monolayer HfS2 on Cu(100) / ML-r2SCAN+rVV10 / unrelaxed work of separation: 1.1 J/m²
Tl(0001) on Si-ended RuSi(111) (caesium chloride structure) / ML-r2SCAN+rVV10 (remark: this method failed a lab check) / work of separation: 1.5 J/m²
Hf2IrN2 (P-3m1), (0001) surface / ML-DFT (r2SCAN) / work function: 4.8 eV
NdNiAl4 (Cmcm) / ML-r2SCAN, from the Fermi surface / mean plasma frequency: 4.2 eV
K$_{2}$Na$_{3}$TlCl$_{6}$ (C2/m), (40$\bar{1}$) surface, from the bulk band edges / ML-r2SCAN+rVV10 / ionization energy: 5.7 eV
WMnAl$_{2}$ (P4mm) / ML-DFT (r2SCAN) / plasma frequency: 2.9 eV
(SiO$_{2}$)$_{0.862}$(SrO)$_{0.113}$(Ta$_{2}$O$_{5}$)$_{0.026}$ glass / ML-DFT (r2SCAN) (remark: a learned potential made the glass) / formation energy: -3.0 eV/atom
neodymium oxytungstate (P2$_{1}$2$_{1}$2$_{1}$) / ML-DFT (r2SCAN) / bulk modulus: 131 GPa
UHSeS (R3m) / ML-r2SCAN+rVV10 / mean electron effective mass: 9 m_e
Ca$_{2}$SrO$_{3}$ (Immm), Sm$_\text{Sr}$ defect / ML-DD-RSH-CAM (remark: further charges may be stable; 4f levels left out) / transition level above valence band (0/-1): 6.5 eV
PtAcF$_{7}$ (P2$_{1}$/c) / ML-DFT (r2SCAN) / hole mass: 13 m_e
Ba$_{29}$Ge$_{34}$Se$_{37}$ glass (at.%) / ML-DFT (r2SCAN) (remark: a learned potential made the glass) / static dielectric constant: 19